Machine-learning estimates, not calculations

When hexagonal PdTe (101̄0) grown on cubic NaCl (100) is calculated with estimated r2SCAN+rVV10 (remark: this method failed a lab check: work of separation), the ideal work of separation is 0.19 J m⁻².

When P6/mmm YbSi2(11-21) on P-3m1 ZrTe2(0001) is calculated with estimated r2SCAN+rVV10, the ideal work of separation is 0.87 J m⁻².

When cubic Cu₃NbSe₄ (100) grown on cubic LiBr (110) is calculated with estimated r2SCAN+rVV10, the ideal work of separation is 0.5 J m⁻².

When D03 LaMg₃ (111) grown on α-B₆O (101̄1) is calculated with estimated r2SCAN+rVV10 (remark: this method failed a lab check: work of separation), the ideal work of separation is 3.7 J m⁻².

We ran estimated r2SCAN+rVV10 on Cu (001) in contact with OsO₂ (101) (remark: this method has passed no lab check, and failed one on pairs that react) and found that its ideal work of separation is 1.99 J m⁻².

We ran estimated r2SCAN+rVV10 on body-centered cubic Ra (110) grown on face-centered cubic Th (111) and found that its ideal work of separation is 1 J m⁻².

When Cmcm Hf3AlN(021) on Pm-3m SmRh(110) is calculated with estimated r2SCAN+rVV10, the ideal work of separation is 3.14 J m⁻².

When monoclinic Ni₃Sn₄ (100) grown on cubic SrHg (100) is calculated with estimated r2SCAN+rVV10, the ideal work of separation is 2.06 J m⁻².

When Fm-3m Ag(100) on P4/mbm V3B2(110) is calculated with estimated r2SCAN+rVV10, the ideal work of separation is 3.23 J m⁻².

We ran estimated r2SCAN+rVV10 on tetragonal TaRu (111) grown on tetragonal CrO₂ (101) and found that its ideal work of separation is 3.7 J m⁻².

When Re (0001) in contact with YOF (0001) is calculated with estimated r2SCAN+rVV10 (remark: this method failed a lab check: a work of adhesion's change between two substrates), the ideal work of separation is 0.54 J m⁻².

When hexagonal Zr₃Al₃C₅ (0001) grown on monoclinic ZrTe₃ (001) is calculated with estimated r2SCAN+rVV10, the ideal work of separation is 1.63 J m⁻².